Predictions of a model fitted to DFT for known or invented materials (not simulated directly).

ML-r²SCAN+rVV10 with HSE06 band edges gives ML WS2 supported on VN (100) (remark: this method failed a lab check) an n-SBH of 0.30 eV.

ML-r²SCAN+rVV10 with HSE06 band edges predicts that ML SnSe2 supported on WSi2 (110) (remark: this method failed a lab check) has an n-SBH of 0.11 eV.